Properties predicted by machine learning for possibly hypothetical materials

[ML-r2SCAN+rVV10] cubic ScPtSb(110)/trigonal SrZn₂P₂(0001) interface (remark: this method failed a lab check): W_sep = 1.23 J m⁻²
[ML-r2SCAN+rVV10] orthorhombic Na₂S₅(110)/monoclinic LaTaO₄(001) interface (remark: this method failed a lab check): W_sep = 0.55 J m⁻²
[ML-r2SCAN+rVV10] I4/mcm V5Si3(110) on R-3m Bi2Se3(0001) (remark: this method failed a lab check): W_sep = 2.41 J m⁻²
[ML-r2SCAN+rVV10] P21/c La2SiO5(010) on R-3m Bi2Se3(0001), fit 2 (remark: this method failed a lab check): W_sep = 0.35 J m⁻²
[ML-r2SCAN+rVV10] tetragonal Ti₄O₅(101)/orthorhombic Sr₃P₄(010) interface (remark: this method failed a lab check): W_sep = 2.26 J m⁻²
[ML-r2SCAN+rVV10] cubic NaBr(100)/trigonal Ag₂BaS₂(0001) interface (remark: this method failed a lab check): W_sep = 0.49 J m⁻²
[ML-r2SCAN+rVV10] L10 NbIr(101)/cubic Ge(100) interface, coincidence cell 2 (remark: this method failed a lab check): W_sep = 2.88 J m⁻²
[ML-r2SCAN+rVV10] cubic PbS(100)/tetragonal Bi₂O₂Te(112) interface (remark: this method failed a lab check): W_sep = 0.61 J m⁻²
[ML-r2SCAN+rVV10] monoclinic Cu₂GeS₃(010)/palmierite-type Ba₃P₂O₈(0001) interface, coincidence cell 2 (remark: this method failed a lab check): W_sep = 0.27 J m⁻²
[ML-r2SCAN+rVV10] cubic ScSb(100)/cubic InP(111)B interface, coincidence cell 3 (remark: this method failed a lab check): W_sep = 1.10 J m⁻²
[ML-r2SCAN+rVV10] Pnma Cr3C2(001) on Fm-3m KBr(110) (remark: this method failed a lab check): W_sep = 0.63 J m⁻²
[ML-r2SCAN+rVV10] rhombohedral Al₄C₃(0001)/rhombohedral ZnPdF₆(0001) interface, coincidence cell 2 (remark: this method failed a lab check): W_sep = 3.02 J m⁻²
[ML-r2SCAN+rVV10] tetragonal PdS(001)/β-Mo₂N(001) interface (remark: this method failed a lab check): W_sep = 2.58 J m⁻²
[ML-r2SCAN+rVV10] B2 PrMg(110)/fcc Cu(111) interface, coincidence cell 3 (remark: this method failed a lab check): W_sep = 2.60 J m⁻²
[ML-r2SCAN+rVV10] InSe(0001) (P6₃/mmc)/cubic IrP₃(100) interface (remark: this method failed a lab check): W_sep = 0.27 J m⁻²
[ML-r2SCAN+rVV10] hexagonal WC(10-10)/β-Ta₂N(10-10) interface (remark: this method failed a lab check): W_sep = 4.61 J m⁻²